Estimated by a model fitted to DFT

At the ML-r²SCAN+rVV10 level, an I-42d AgInS₂(110)/I-42d ZnSnAs₂(110) stack shows a W_sep of 1.3 J/m^2.
According to ML-r²SCAN+rVV10, a P6₃/mmc Ti₃SiC₂(0001)/P-3m1 CaMg₂Sb₂(0001) stack (remark: this method failed a lab check: work of separation) has a W_sep of 2.21 J/m^2.
At the ML-r²SCAN+rVV10 level, P-3m1 Zr5Te6(10-11) on Immm Rb2PtS2(011) (remark: this method failed a lab check: work of separation) shows a W_sep of 0.39 J/m^2.
At the ML-r²SCAN+rVV10 level, an I4₁/amd Sn(110)/P4₂/mnm TiO₂(110) stack (remark: this method failed a lab check: work of separation) shows a W_sep of 0.7 J/m^2.
According to ML-r²SCAN+rVV10, a P-3m1 Ta₂C(10-10)/P6₃/mmc Ti₃Al(10-10) stack has a W_sep of 5.81 J/m^2.
At the ML-r²SCAN+rVV10 level, a Fm-3m Au(110)/Cmcm Nb₂B₃(111) stack shows a W_sep of 2.95 J/m^2.
At the ML-r²SCAN+rVV10 level, a P6₃/mmc V₂AlC(0001)/P-3m1 Ba₅Ta₄O₁₅(0001) stack (remark: this method failed a lab check: work of separation) shows a W_sep of 1.64 J/m^2.
At the ML-r²SCAN+rVV10 level, a C2/c Pd₅B₂(100)/F-43m BeTe(110) stack (remark: this method failed a lab check: work of separation) shows a W_sep of 1.28 J/m^2.
At the ML-r²SCAN+rVV10 level, an I4₁/amd Sn(100)/R-3m KLaO₂(0001) stack (remark: this method failed a lab check: work of separation) shows a W_sep of 0.3 J/m^2.
At the ML-r²SCAN+rVV10 level, a P6₃/mmc Zr₂InN(0001)/P-3m1 Ba₅Ta₄O₁₅(0001) stack (remark: this method failed a lab check: work of separation) shows a W_sep of 0.75 J/m^2.
According to ML-r²SCAN+rVV10, a Fm-3m Ir₂P(100)/Fm-3m Cu(111) stack has a W_sep of 4.06 J/m^2.
At the ML-r²SCAN+rVV10 level, a Fm-3m NbC(100)/I-42m Ag₂BaGeS₄(001) stack (remark: this method failed a lab check: work of separation) shows a W_sep of 0.82 J/m^2.
According to ML-r²SCAN+rVV10, TiN(001) on TiSi(110) (FeB structure) (remark: this method has passed no lab check, and failed one on pairs that react) has a W_sep of 1.78 J/m^2.
At the ML-r²SCAN+rVV10 level, Ca(111) on BN(0001) (layered boron nitride type) (remark: this method failed its lab check) shows a W_sep of 0.18 J/m^2.
At the ML-r²SCAN+rVV10 level, a C2/m CuAl(11-2)/I-42d ZnCN₂(110) stack (remark: this method failed a lab check: work of separation) shows a W_sep of 0.87 J/m^2.
According to ML-r²SCAN+rVV10, a Pm-3m YMg(100)/Cmcm ZrSi₂(001) stack has a W_sep of 2.59 J/m^2.
According to ML-r²SCAN+rVV10, Pm-3m LaMg(111) on R-3m Ba3V2O8(0001) (remark: this method failed a lab check: work of separation) has a W_sep of 1.34 J/m^2.
At the ML-r²SCAN+rVV10 level, a Fm-3m NbN(100)/I4₁/amd YSi₂(103) stack shows a W_sep of 1.29 J/m^2.
According to ML-r²SCAN+rVV10, a P6₃/mmc Ru(10-10)/Im-3m Mo(100) stack has a W_sep of 5.64 J/m^2.
At the ML-r²SCAN+rVV10 level, a Fm-3m Ni(100)/F-43m SiGe(110) stack (remark: this method failed a lab check: work of separation) shows a W_sep of 3.76 J/m^2.
At the ML-r²SCAN+rVV10 level, Fm-3m Au(111) on Cmcm Sr2Ta2O7(010) (remark: this method failed a lab check: work of separation) shows a W_sep of 0.59 J/m^2.
At the ML-r²SCAN+rVV10 level, a P-3m1 AgScSe₂(10-10)/Fm-3m Na₂S(111) stack shows a W_sep of 0.33 J/m^2.
At the ML-r²SCAN+rVV10 level, an Im-3m Ta(110)/Pm-3n W(100) stack shows a W_sep of 5.67 J/m^2.
According to ML-r²SCAN+rVV10, a Pm-3m Ni₃Ge(111)/Fm-3m Rh(100) stack has a W_sep of 4.43 J/m^2.